Approximate values: calculated results with some random noise added.

The E(solute at interface) − E(solute in bulk Si0.75Ge0.25) obtained with approximate HSE06 for Bi in place of Ge or Si at the interface of Si0.75Ge0.25 on Si(110) (1.19×10¹⁴ per cm²) (remark: the alloy is an ordered stand-in) is -0.04 eV.
If approximate r2SCAN is used for a vacancy of Mg next to a vacancy of O in MgO (Fm-3m), the resulting (-/2-) charge transition level above the VBM is about 4.12 eV.
Turning to Cl in Ta at 900 K, the approximate r2SCAN lowest site segregation energy ΔE_seg amounts to about -3.0 eV.
Modelling substitutional As on Ge or Si sites at the Si0.5Ge0.5/Si(110) interface (1.19·10¹⁴ at./cm²) (remark: the alloy is an ordered stand-in) with approximate r2SCAN, one finds that the energy of segregation from the silicon interior to the interface is -0.1 eV.
We report the approximate HSE06 pairing energy for neutral defects (isolated defects minus complex) for the complex formed by a substitutional C atom and a substitutional Sb atom in diamond-cubic Ge as about 0.15 eV.
When As for Si in plane 2 (site 3, with 4 Si as neighbours) at a contact of amorphous Ni0.50Si0.50 on Si, sample 4 is treated with approximate HSE06+SOC, the energy of segregation from the bulk is -0.7 eV.
The table lists the approximate r2SCAN upper bound on the migration barrier in the (0 0 1) plane for Br_i diffusion in InGaZnO4 (P2/m, ordered crystalline, singly positive) as about 1.4 eV.
